Rough figures, taken from calculations and perturbed at random

monoclinic HfO2 in P21/c, Ta_Hf substitutional defect in the first coordination shell of Sc occupying one Hf site by approximate HSE06 => -1/-2 level relative to the VBM 5.17 eV